Estimated by a model fitted to DFT

The Li_B-Zn_B complex in hexagonal BN was studied in surrogate HSE06, where its binding energy (positive if they attract) (Li_B(0) + Zn_B(0) → Li_B–Zn_B(0)) equals 1.72 eV.
Within surrogate HSE06, a single In atom replacing Si as a nearest neighbour of a single N vacancy in β-Si3N4 is found to have a pair binding energy (In_Si(-1) + v_N(-2) → In_Si–v_N(-3)) of 0.16 eV.
Within surrogate HSE06, P on Hf's site next to a vacancy of O in HfZrO4 in Pc (an ordered alloy) is found to have a binding energy evaluated at the conduction band's bottom of 0.54 eV.
Within surrogate HSE06, the first-neighbour pair formed by the O vacancy and the Be_Si substitutional defect in α-quartz SiO2 is found to have a binding energy of the complex formed via Be_Si(0) + v_O(0) → Be_Si–v_O(0) of 5.35 eV.
Within ML-HSE06, Mn at a site normally held by Al immediately neighbouring the Sn_Al substitutional defect in wurtzite AlN is found to have a binding energy of the -2 complex of -0.21 eV.
A vacancy of O next to interstitial Li in monoclinic HfO2 was studied in surrogate HSE06, where its stabilization energy of the pair in v_O(-1) + Li_i(0) → v_O–Li_i(-1) equals 1.51 eV.
A nearest-neighbor pair of interstitial chromium and a Mn_La substitution in rhombohedral LaAlO3 was studied in ML-predicted HSE06, where its binding energy for all-neutral constituents equals 3.65 eV.
The Ga_N-Ta_Ga pair in wurtzite GaN was studied in surrogate HSE06, where its complex binding energy, Ga_N(+1) + Ta_Ga(+2) → Ga_N–Ta_Ga(+3) equals -0.26 eV.
A nearest-neighbor pair of an yttrium atom at an interstitial site and a carbon atom at an interstitial site in cubic Y2O3 in Ia-3 was studied in ML-estimated HSE06, where its E_B (neutral) equals 4.58 eV.
Within estimated HSE06, a V_Zn vacancy beside S at a Te site in ZnTe in F-43m is found to have a binding energy (positive if they attract) (between neutral defects) of 0.24 eV.
Within ML-estimated HSE06, Y on In's site next to a vacancy of Zn in InGaZnO4 in P2/m (an ordered alloy) is found to have a binding energy of the neutral pair of 0.11 eV.
A complex of calcium at a beryllium site and hafnium in place of one beryllium atom in wurtzite BeO was studied in surrogate HSE06, where its fixed-charge binding energy (q = +2) equals 0.21 eV.
K substituting for Ga adjacent to the W-on-Ga substitution in β-Ga2O3 was studied in surrogate HSE06, where its binding energy (positive if they attract) (K_Ga(0) + W_Ga(+3) → K_Ga–W_Ga(+3)) equals 0.43 eV.
The 1NN complex of the As-on-O substitution with the H interstitial in tetragonal SrTiO3 in I4/mcm was studied in estimated HSE06, where its binding energy of the complex formed via As_O(+1) + H_i(+1) → As_O–H_i(+2) equals 0.22 eV.
Within ML-HSE06, the Mg_Si-Li_i pair in 4H-SiC in P63mc is found to have an energy released by the reaction Mg_Si(-2) + Li_i(+1) → Mg_Si–Li_i(-1) of 1.63 eV.
Nb on the In sublattice as a nearest neighbour of Be on the In sublattice in zinc-blende InP was studied in ML-HSE06, where its binding energy for Be_In(-1) + Nb_In(+1) → Be_In–Nb_In(0) equals 0.3 eV.